At the ML-DFT (r2SCAN) level, Fe$_2$MnSe$_2$S (No. 59) shows a compression modulus of 19.6 GPa.
At the ML-DFT (r2SCAN) level, Co$_3$Al on a-Al$_2$O$_3$, with 7 O/nm² at the interface (remark: a learned potential made the glass) shows an unrelaxed W$_{sep}$ of 2.72 J/m2.
According to ML-r2SCAN+rVV10, the Au(111)/1L ZrSe$_2$ junction has an unrelaxed work of adhesion of 0.65 J/m2.
At the ML-r2SCAN+rVV10 level, I4/mmm HfH2(101) on P63/mmc Ru(0001) (remark: this method failed a lab check) shows a work per unit area to separate the interface into two free surfaces of 3.88 J/m2.
According to ML-hybrid DFT (HSE06), PdHg$_2$K$_2$Br$_8$ (No. 12) has an ε$_{inf}$ of 3.72.
At the ML-DFT (r2SCAN) level, a pair of Ca_W and W_Ca antisite defects in double perovskite WCa$_3$O$_6$ (charge: 0) shows an antisite pair formation energy (nearby sites) of 4.44 eV.
According to ML-DFT (r2SCAN), CsAsO2 (Pbcm) (at 300 K) has a monoisotopic lattice thermal conductivity of 1.48 W m-1 K-1.
According to ML-DFT (r2SCAN), SnZnBaF$_6$ (No. 143) has a compression modulus of 49.3 GPa.
At the ML-HSE06+D3 level, NbTlSe$_3$ (No. 62) shows a formation energy from the elements of -0.73 eV/atom.
At the ML-r2SCAN+rVV10 level, a-AlSiYO$_x$ (Al:Si:Y = 56:28:16) (remark: a learned potential made the glass) shows a dens. of 3.27 g/cm3.
According to ML-DFT (r2SCAN), NbSiN3 (C2/m) has a formation energy from the elements of -1.04 eV/atom.
According to ML-r2SCAN with HSE06's shift, a-Al–Zr–Sb–Se (28 at.% Al, 25 at.% Zr, 7 at.% Sb and 40 at.% Se) (remark: a learned potential made the glass; this method failed a lab check) has a predicted Tauc gap of 2.05 eV.
According to ML-DFT (r2SCAN), a-Si-Al-Ca-O-N (cation ratio Si:Al:Ca = 80:14:6, N/(N+O) = 0.42) (remark: a learned potential made the glass) has a static k value of 6.97.
According to ML-DFT (r2SCAN), a (100)-oriented surface of Pt$_3$Nb$_2$ (No. 71) has a γ$_{surf}$ of 2.45 J/m2.
At the ML-DFT (PBEsol) level, Ga$_4$Rb$_4$Ge$_{19}$ (No. 218) shows a compression modulus of 57 GPa.
According to ML-DFT (r2SCAN), a film of TaSi$_2$ on AlSb(110) has an interfacial energy γ of 1.63 J/m2.
According to ML-DFT (r2SCAN), Sc4Ru3In (P4/mmm) has an ω$_p$ of 4.53 eV.
At the ML-r2SCAN+rVV10 level, Ba$_2$CaLaGeBiTe$_5$ (No. 14) shows a hole mass of 0.52 mₑ.
According to ML-DFT (r2SCAN), AuO3 (R-3c) has a formation energy from the elements of 0.14 eV/atom.
At the ML-DFT (r2SCAN) level, a-Ir–N (36 at.% Ir and 64 at.% N) (remark: a learned potential made the glass) shows a dens. of 9.81 g/cm3.
According to ML-DFT (r2SCAN), NaK$_2$AsO$_4$ (No. 11) has an ε$_{inf}$ of 2.47.
According to ML-HSE06 + SOC, an In$_{0.3125}$Ga$_{0.6875}$As$_{0.0625}$Sb$_{0.9375}$/Hg$_{0.5}$Zn$_{0.1875}$Mg$_{0.3125}$S$_{0.1875}$Se$_{0.8125}$ heterostructure, coherently strained to (110)-oriented AlAs$_{0.1875}$Sb$_{0.8125}$ (remark: this method failed a lab check) has a valence-band edge of In$_{0.3125}$Ga$_{0.6875}$As$_{0.0625}$Sb$_{0.9375}$ above that of Hg$_{0.5}$Zn$_{0.1875}$Mg$_{0.3125}$S$_{0.1875}$Se$_{0.8125}$ of 1.46 eV.
According to ML-DFT (r2SCAN), RaSiSnAu$_2$Se$_5$ (No. 134) has an ε$_{inf}$ of 7.66.
At the ML-DD-RSH-CAM level, a $\mathrm{Va_{S}}$ center in ZnS (No. 216) (remark: further charges may be stable) shows a transition level ε(0/-) measured from the VBM of 3.63 eV.